ML estimates for materials that may not exist (not calculations):

At the ML-r2SCAN+rVV10 level, an orthorhombic Ru2Si(001)/hexagonal SrAg5(0001) junction (remark: this method failed a lab check) shows a work of separation of 2.56 J m-2.